Formula; Space group; Case; Method; Remark; Result
Ni3 P4 Pd1; P2₁/m; -; ML-r²SCAN; -; mean linear thermal expansion at 300 K 10.0 ppm/K
Ca2 Ge1 Pt2 Si3; Cm; -; ML-r²SCAN; -; shear modulus 46.2 GPa
Ba1 Ca3 Ge2; Pmc2₁; Li substituting for Ba, at the chemical potential limit most favorable to the defect; ML-r2SCAN with HSE06 band edges; further charges may be stable; formation energy with Fermi level in mid gap 0.53 eV
Pt1 Si1; R-3m; (10-17) face; ML-r²SCAN; -; work function 4.90 eV
monolayer phosphorene on Td-MoTe2; -; -; ML-r2SCAN+rVV10; -; unrelaxed work of separation 0.30 J/m²
C₂₀H₃₆N₆NiS₂; P-1; S monovacancy; ML-r2SCAN with HSE06 band edges; further charges may be stable; transition level above valence band (+1/0) 0.62 eV
Mg3 Sb2; I-42d; -; ML-r2SCAN and r2SCAN+rVV10; -; static dielectric constant 13.7
Ni(Ir) alloy at 750 K; -; -; ML-r²SCAN; -; free energy of segregation to grain boundaries -0.21 eV